Machine-learning estimates, not calculations

Pd(111)/B-ended aluminium diboride-type YB₂(0001) interface; ML-predicted r2SCAN+rVV10 (remark: this method has passed no lab check, and failed one on pairs that react); work of separation 4.94 J m-2
P4/mmm NbRu(101) on Im-3m Fe(100); ML-predicted r2SCAN+rVV10; work of separation 4.6 J m-2
MgCN₂(011̄2) (R3̄m) covered by MgTiO₃(011̄2) (R3̄); ML-predicted r2SCAN+rVV10; work of separation 1.01 J m-2
BaAgSb(0001) (P6₃/mmc) covered by SrMg₂N₂(0001) (P3̄m1); ML-predicted r2SCAN+rVV10; work of separation 0.43 J m-2
Mg(101̄0) (P6₃/mmc) covered by YH₂(111) (Fm3̄m); ML-predicted r2SCAN+rVV10; work of separation 1.19 J m-2
Ca₄P₂O(001) (I4/mmm) covered by Mo(110) (Im3̄m); ML-predicted r2SCAN+rVV10 (remark: this method failed a lab check: work of separation); work of separation 1.6 J m-2
AlInP₂(100) (P4̄m2) [zincblende (110)] covered by BeTe(110) (F4̄3m); ML-predicted r2SCAN+rVV10; work of separation 1.68 J m-2
Sr(111) on NiGe(111) (MnP structure); ML-predicted r2SCAN+rVV10 (remark: this method has passed no lab check, and failed one on pairs that react); work of separation 1.92 J m-2